Estimates from a network trained on simulations for possibly hypothetical materials.

At the ML-r2SCAN+rVV10 with HSE06 band edges level, Fm-3m TiC(100) on R-3m RbLaS2(10-14) (remark: this method failed a lab check) shows a φBn of 1.70 eV.
According to ML-r2SCAN+rVV10 with HSE06 band edges, a NiSb₂ (110) [Pnnm] contact on BaSnO₃ (110) [Pm-3m] (remark: this method failed a lab check) has a φBn of -0.33 eV.
According to ML-r2SCAN+rVV10 with HSE06 band edges, a Cr (100) [Im-3m] contact on GaAs (110) [F-43m], lattice match 3 (remark: this method failed a lab check) has a φBn of 0.71 eV.
At the ML-r2SCAN+rVV10 with HSE06 band edges level, an YSe (100) [Fm-3m] contact on BaTe (100) [Fm-3m] (remark: this method failed a lab check) shows a φBn of 0.06 eV.
At the ML-r2SCAN+rVV10 with HSE06 band edges level, P63/mmc C(0001) on F-43m BP(110) (remark: this method failed a lab check) shows a φBn of 0.84 eV.
At the ML-r2SCAN+rVV10 with HSE06 band edges level, a FeNi (100) [P4/mmm] contact on TiO₂ (112) [I4₁/amd] (remark: this method failed a lab check) shows a φBn of 0.26 eV.
According to ML-r2SCAN+rVV10 with HSE06 band edges, a C (0001) [P6₃/mmc] contact on BaNb₂O₆ (010) [C222₁] (remark: this method failed a lab check) has a φBn of 1.16 eV.
According to ML-r2SCAN+rVV10 with HSE06 band edges, a LaSb (100) [Fm-3m] contact on Ba₃In₂O₆ (001) [I4/mmm] (remark: this method failed a lab check) has a φBn of -0.28 eV.
According to ML-r2SCAN+rVV10 with HSE06 band edges, a HfSi (110) [Pnma] contact on Ba₂ZnBi₂ (011) [Ibam] (remark: this method failed a lab check) has a φBn of 0.25 eV.
At the ML-r2SCAN+rVV10 with HSE06 band edges level, a NbSe₂ (0001) [P6₃/mmc] contact on HgF₂ (111) [Fm-3m] (remark: this method failed a lab check) shows a φBn of 0.27 eV.
At the ML-r2SCAN+rVV10 with HSE06 band edges level, a LuMg (110) [Pm-3m] contact on BaHCl (001) [P4/nmm] (remark: this method failed a lab check) shows a φBn of 0.73 eV.
According to ML-r2SCAN+rVV10 with HSE06 band edges, R-3m Sb(0001) on I41/amd TiO2(112) (remark: this method failed a lab check) has a φBn of 0.23 eV.
According to ML-r2SCAN+rVV10 with HSE06 band edges, a HfB₂ (11-20) [P6/mmm] contact on ZnGa₂S₄ (100) [I-4] (remark: this method failed a lab check) has a φBn of 1.57 eV.
According to ML-r2SCAN+rVV10 with HSE06 band edges, an ErMg (110) [Pm-3m] contact on NaAlF₄ (010) [Cmcm] (remark: this method failed a lab check; 4f levels left out) has a φBn of 1.37 eV.
At the ML-r2SCAN+rVV10 with HSE06 band edges level, a TiN (100) [Fm-3m] contact on PbBr₂ (100) [Pnma] (remark: this method failed a lab check) shows a φBn of 0.30 eV.
According to ML-r2SCAN+rVV10 with HSE06 band edges, a PdCoO₂ (01-12) [R-3m] contact on CuCrO₂ (1-102) [R-3m] (remark: this method failed a lab check) has a φBn of 1.99 eV.
According to ML-r2SCAN+rVV10 with HSE06 band edges, a C (0001) [P6₃/mmc] contact on CaCN₂ (01-12) [R-3m] (remark: this method failed a lab check) has a φBn of 3.96 eV.
At the ML-r2SCAN+rVV10 with HSE06 band edges level, P6/mmm TaB2(10-11) on R-3m Ca2PI(0001) (remark: this method failed a lab check) shows a φBn of 0.83 eV.
At the ML-r2SCAN+rVV10 with HSE06 band edges level, Fm-3m PtIn2(111) on I-42d CuAlTe2(001) (remark: this method failed a lab check) shows a φBn of 1.60 eV.
According to ML-r2SCAN+rVV10 with HSE06 band edges, a Dy (0001) [P6₃/mmc] contact on ZnF₂ (110) [P4₂/mnm] (remark: this method failed a lab check; 4f levels left out) has a φBn of 0.56 eV.
According to ML-r2SCAN+rVV10 with HSE06 band edges, P63/mmc MnSb(10-10) on I-42d AgInS2(101) (remark: this method failed a lab check) has a φBn of 0.20 eV.
According to ML-r2SCAN+rVV10 with HSE06 band edges, a TiAl₃ (001) [I4/mmm] contact on CdS (0001)A [P6₃mc] (remark: this method failed a lab check) has a φBn of 0.23 eV.
At the ML-r2SCAN+rVV10 with HSE06 band edges level, a TiSi₂ (111) [Fddd] contact on PbSe (100) [Fm-3m] (remark: this method failed a lab check) shows a φBn of -0.10 eV.
According to ML-r2SCAN+rVV10 with HSE06 band edges, a RuAl (110) [Pm-3m] contact on CuSbS₂ (001) [Pnma] (remark: this method failed a lab check) has a φBn of 0.64 eV.
According to ML-r2SCAN+rVV10 with HSE06 band edges, a Pt₂Si₃ (10-10) [P6₃/mmc] contact on YOF (0001) [R-3m] (remark: this method failed a lab check) has a φBn of 2.86 eV.
At the ML-r2SCAN+rVV10 with HSE06 band edges level, P4/mbm V3B2(100) on I4/mmm Na2HgO2(110) (remark: this method failed a lab check) shows a φBn of 0.38 eV.
At the ML-r2SCAN+rVV10 with HSE06 band edges level, a Zr (0001) [P6₃/mmc] contact on PtGeSe (010) [Pca2₁] (remark: this method failed a lab check) shows a φBn of 0.25 eV.
According to ML-r2SCAN+rVV10 with HSE06 band edges, a HfN (100) [Fm-3m] contact on MoSe₂ (0001) [P6₃/mmc] (remark: this method failed a lab check) has a φBn of 0.40 eV.
At the ML-r2SCAN+rVV10 with HSE06 band edges level, a Ti₃AlC₂ (0001) [P6₃/mmc] contact on Ca₂Ge (100) [Pnma] (remark: this method failed a lab check) shows a φBn of 0.09 eV.
At the ML-r2SCAN+rVV10 with HSE06 band edges level, a Hf₃Si₂ (110) [P4/mbm] contact on SnSe₂ (0001) [P-3m1] (remark: this method failed a lab check) shows a φBn of 0.24 eV.
According to ML-r2SCAN+rVV10 with HSE06 band edges, a CoSi₂ (110) [Fm-3m] contact on TmOI (001) [P4/nmm] (remark: this method failed a lab check; 4f levels left out) has a φBn of 2.09 eV.
At the ML-r2SCAN+rVV10 with HSE06 band edges level, a RuB₂ (110) [Pmmn] contact on GeO₂ (101) [P4₂/mnm], lattice match 2 (remark: this method failed a lab check) shows a φBn of 0.52 eV.